Machine-learning estimates, not calculations

formula; functional; work of separation per unit area [J/m2]
IrO2 (110) [P42/mnm] covered by YNi2 (100) [Fd-3m]; ML-r2SCAN+rVV10; 3.98